Learned estimates of DFT results for known or invented materials (not first-principles results)

Calculations on the rhombohedral PtTe(0001)/cubic Ge(110) contact with ML-r2SCAN+rVV10 with HSE06 band edges (remark: this method failed a lab check) yield a Schottky barrier to the valence band of 0.09 eV. Calculations on Tb2Ga4Fe3SiIr2 (C2/c) with ML-r²SCAN (remark: 4f moments left out) yield a spin polarization of the current of 30 %. Calculations on orthorhombic CoO8SnTa2 (Cmcm) with ML-HSE06 yield an estimated direct gap E_g^dir of 3.52 eV. With ML-r²SCAN, we obtain for Er5CdS5 (C2/m) a crystal density of 7.51 g/cm³.